Machine-learning estimates, not calculations

When an Im-3m Nb(111)/P-3m1 BaMg<sub>2</sub>As<sub>2</sub>(0001) junction is calculated with ML-estimated r2SCAN+rVV10 (remark: this method failed a lab check: work of separation), the W<sub>sep</sub> is 2.52 J/m2.

We ran ML-estimated r2SCAN+rVV10 on a P6<sub>3</sub>/mmc TaS<sub>2</sub>(0001)/Pnnm FeP<sub>2</sub>(001) junction (remark: this method failed a lab check: work of separation) and found that its W<sub>sep</sub> is 1.5 J/m2.